Approximate values: calculated results with some random noise added.

The predicted metastable transition level above valence band (0/-1) for the Ag-vacancy pair (Ag_Zn–Va_S) in zincblende ZnS (No. 216), using approximate HSE06, is 1.1 eV.
We consider the C-S pair (C_B–S_N) in c-BN (remark: C_B–S_N(0) can rearrange into a lower defect; C_B–S_N can rearrange into a lower defect), for which the approximate PBE0 transition level above valence band (+1/0) is 4.1 eV.
The approximate HSE06 + SOC value of the hole barrier from the first layer into the second for Si0.28125Ge0.71875/Si0.03125Ge0.96875 on Ge(001) is -0.2 eV.
Going by approximate r2SCAN+rVV10 with HSE06 band edges, the electron barrier from the lower sheet into the upper for a bilayer with GaS on top of WSSe should be -0.4 eV.
Result for Be on Si's site next to O on C's site in 4H-SiC (P63mc), approximate HSE06 level, binding energy (positive if they attract) (between neutral defects): 6.73 eV.
For the AlAs–In₀.₁₂₅Ga₀.₈₇₅P₀.₇₅Sb₀.₂₅ heterointerface, coherently strained to (001)-oriented GaAs, we find the approximate HSE06 + SOC electron barrier from the first layer into the second to be about 0.26 eV.
With approximate r2SCAN (Ansatz, unrelaxed, spin orbit: False), the shift of the electron barrier for substitutional Sn on Si site 10, coordinated by 4 Ti and 3 Si, on the film side of the interface between Si and amorphous Ti₀.₅₀Si₀.₅₀ (wide sample 10) is about 0.1 eV.
According to approximate HSE06 + SOC, the electron barrier from the first layer into the second for the GaAs–GaAsSb (Sb fraction 0.1875) heterointerface, coherently strained to (001)-oriented Al₀.₈₇₅Ga₀.₁₂₅As equals about 0.0 eV.
